Approximate values from a learned model for known or invented materials

| Crystal | Symmetry | System | Theory | Remark | Result |
|---|---|---|---|---|---|
| melt-quenched amorphous Si34Ti1.8O49.4N14.8 | - | - | ML-HSE06 hybrid DFT | a learned potential made the glass | estimated bandgap energy with band tails included 3.51 eV |
| orthorhombic GeRu3O8 | Immm | - | ML-r2SCAN meta-GGA | - | E_f -1.32 eV/atom |
| Fm-3m Al(100) on Fm-3m Mg2Sn(110) | - | - | ML-r²SCAN+rVV10 with HSE06 band edges | this method failed a lab check | Schottky barrier height for electrons -0.02 eV |
| I-42d CuGaS2(103) deposited on Fd-3m Sn(110), lattice match 3 | - | - | ML-r²SCAN+rVV10 | this method failed a lab check | work per unit area to separate the interface into two free surfaces 1.00 J/m^2 |
| triclinic BiTbP2O8 (011) surface | P-1 | - | an ML model of the study of adsorption in HSE06+D4 (starting from r²SCAN+rVV10's structures) | - | HSE06+D4 adsorption energy of oxygen 3.41 eV |
| La3AgTl2O8 | I-42d | temperature: 300 | ML-r2SCAN meta-GGA | - | κ_L (avg., isotopically pure, 300 K, r2SCAN-BTE) 1.61 W/(m K) |
| Ra2Nb5O9 | P4/mmm | O migration by the vacancy mechanism, path: the easiest | ML-r²SCAN on a learned potential's paths | - | diffusion barrier 1.56 eV |
| triclinic Mn14H22Cl4N4 | P-1 | - | ML-r²SCAN+rVV10 | - | estimated electronic band gap 1.09 eV |
| ErAs/AlGaAs2(110) Schottky contact | - | - | ML-r2SCAN meta-GGA | - | areal energy density of the interface 0.83 J/m^2 |
| orthorhombic Sn5Al4Ca2O18 | Cccm | - | ML-r2SCAN meta-GGA | - | incompressibility 140 GPa |
| rhombohedral WSc3Te8 | R-3m | - | ML-r²SCAN+rVV10 | - | incompressibility 29.5 GPa |
| rhombohedral AlTlO3 (11-20) surface | R3c | - | ML-RPBE | - | ΔE_S (RPBE) 0.38 eV |
| a-Y0.7Si0.3O0.37N0.86 on top of 4H-SiC | - | - | ML-r²SCAN with hybrid band edges | a learned potential made the glass; this method failed a lab check | electron barrier height 0.16 eV |
| Cmc21 SrBi2Ta2O9(100) with a Pnma SrZrO3(010) overlayer | - | - | ML-r²SCAN+rVV10 with HSE06 band edges | - | valence band offset E_v(SrZrO3) − E_v(SrBi2Ta2O9) -0.04 eV |
| Pnma SrGd2O4(100) with an I-42d CuGaS2(110) overlayer | - | - | ML-r²SCAN+rVV10 with HSE06 band edges | 4f levels left out | valence band offset E_v(CuGaS2) − E_v(SrGd2O4) 1.08 eV |
| Cs3Sr2InSe2F6 | P21 | interstitial In, in the growth that favours it most | ML-r²SCAN with HSE06 band edges | further charges may be stable | formation energy for E_F in the middle of the band gap 2.11 eV |
| monoclinic Zr2LiN3 (010) surface | Cc | - | ML-r2SCAN meta-GGA | - | VBM depth below vacuum 4.20 eV |
| 2L-Bi2Se2O | - | - | ML-r²SCAN+rVV10 | this method failed a lab check | energy per unit area required to separate the layers 0.317 J/m^2 |
| orthorhombic Ca3H5Cl | Cmcm | - | ML-r2SCAN meta-GGA | - | hole eff. mass 0.67 m₀ |
| amorphous Zr54La46 oxynitride with 62% N | - | - | ML-r²SCAN+rVV10 | a learned potential made the glass | formation energy per atom (E_form) -2.40 eV/atom |
| orthorhombic Sn3CuSr3 | Imm2 | - | ML-r2SCAN meta-GGA | - | incompressibility 38.9 GPa |
| Pm-3n Cr3Si(100) on Fddd TiSi2(111), fit 2 | - | - | ML-r²SCAN+rVV10 | this method failed a lab check | work per unit area to separate the interface into two free surfaces 3.80 J/m^2 |
| monoclinic SrBa5Te6 | C2/m | - | ML-r²SCAN+rVV10 | - | hole eff. mass 0.69 m₀ |
| hexagonal UTiGe3O2Se6 | P63/mmc | - | ML-DFT (PBEsol) | - | shear elastic modulus 20.2 GPa |